Estimated by a model fitted to DFT

According to ML-predicted r2SCAN+rVV10, a film of cubic AuZn (100) on rhombohedral Sb2TeSe2 (0001) (remark: this method failed a lab check: work of separation) has an ideal work of separation of 0.7 J m⁻².
At the ML-predicted r2SCAN+rVV10 level, a film of A15 Nb3Au (111) on hexagonal ZnS (0001)A [4H polytype] (remark: this method failed a lab check: work of separation) shows an ideal work of separation of 2.62 J m⁻².
At the ML-predicted r2SCAN+rVV10 level, a film of tetragonal NbTe4 (100) on hexagonal CdS (11-20) (remark: this method failed a lab check: work of separation) shows an ideal work of separation of 0.43 J m⁻².
According to ML-predicted r2SCAN+rVV10, K(110) on Re-ended ReB2(0001) (rhenium diboride structure) (remark: this method has passed no lab check, and failed one on pairs that react) has an ideal work of separation of 1.1 J m⁻².
At the ML-predicted r2SCAN+rVV10 level, a film of CsCl-type NdZn (111) on trigonal La2O3 (0001) (remark: this method failed a lab check: work of separation) shows an ideal work of separation of 1.31 J m⁻².
According to ML-predicted r2SCAN+rVV10, a film of bcc Cs (110) on fcc Th (111) has an ideal work of separation of 0.44 J m⁻².
According to ML-predicted r2SCAN+rVV10, a film of tetragonal Fe2B (211) on bcc Ta (100) has an ideal work of separation of 4.85 J m⁻².
At the ML-predicted r2SCAN+rVV10 level, a film of ferroelectric orthorhombic HfO2 (110) on pyrochlore Ca2Nb2O7 (110) shows an ideal work of separation of 1.68 J m⁻².
At the ML-predicted r2SCAN+rVV10 level, P63/mmc NiSb(10-11) on P21/c NdS2(100) (remark: this method failed a lab check: work of separation) shows an ideal work of separation of 1.4 J m⁻².
According to ML-predicted r2SCAN+rVV10, P63mc Ru7B3(0001) on Im-3m K(100) has an ideal work of separation of 1.55 J m⁻².
According to ML-predicted r2SCAN+rVV10, R-3m MoB2(10-11) on P63/mmc Lu(0001) has an ideal work of separation of 4.77 J m⁻².
At the ML-predicted r2SCAN+rVV10 level, a film of tetragonal TaO2 (110) on orthorhombic Ca3SiO (110) (remark: this method failed a lab check: work of separation) shows an ideal work of separation of 1.94 J m⁻².
According to ML-predicted r2SCAN+rVV10, V (110) on an ilmenite-type ZnTiO3 (10−14) substrate (remark: this method failed a lab check: a work of adhesion's change between two substrates) has an ideal work of separation of 3.18 J m⁻².
According to ML-predicted r2SCAN+rVV10, a film of hexagonal Ti2InN (0001) on bcc K (110) has an ideal work of separation of 0.99 J m⁻².
At the ML-predicted r2SCAN+rVV10 level, a film of triclinic HfZrO4 (001) [baddeleyite (001)] on orthorhombic GeAsSe (001) shows an ideal work of separation of 0.49 J m⁻².
According to ML-predicted r2SCAN+rVV10, a film of orthorhombic Hf3AlN (001) on hexagonal NbSe2 (0001) has an ideal work of separation of 2.18 J m⁻².
At the ML-predicted r2SCAN+rVV10 level, a film of antifluorite Rh2P (100) on β-Mo2N (101) shows an ideal work of separation of 5.29 J m⁻².
At the ML-predicted r2SCAN+rVV10 level, a film of cubic LaNi2 (111) on bcc Mo (110) shows an ideal work of separation of 2.98 J m⁻².
According to ML-predicted r2SCAN+rVV10, I-42d CdSnP2(110) on I-42m Cu2ZnSiTe4(110) has an ideal work of separation of 0.86 J m⁻².
According to ML-predicted r2SCAN+rVV10, a film of cubic KCl (110) on orthorhombic Rb2PtS2 (011) has an ideal work of separation of 0.52 J m⁻².
At the ML-predicted r2SCAN+rVV10 level, a film of β-Mn-type Mo3Al2C (100) on δ-NbN (100) shows an ideal work of separation of 3.8 J m⁻².
At the ML-predicted r2SCAN+rVV10 level, a film of cubic CoGa (110) on cubic SrTiO3 (110) (remark: this method failed a lab check: work of separation) shows an ideal work of separation of 1.04 J m⁻².
At the ML-predicted r2SCAN+rVV10 level, a film of hexagonal NiSb (0001) on β′-NbRu (111) shows an ideal work of separation of 4.08 J m⁻².
According to ML-predicted r2SCAN+rVV10, a film of cubic LaSb (100) on α2-Ti3Al (10-10) has an ideal work of separation of 2.21 J m⁻².